Estimated by a model fitted to DFT

indium phosphide, B–C complex (B_In–C_P) by ML-predicted DFT-HSE06 -> binding energy (positive if they attract) (B_In(0) + C_P(-1) → B_In–C_P(-1)) -0.23 eV
rutile germania (space group P4₂/mnm), Ca–K complex (Ca_Ge–Kᵢ) by ML-DFT-HSE06 -> binding energy (positive if they attract) (Ca_Ge(0) + K_i(+1) → Ca_Ge–K_i(+1)) 0.57 eV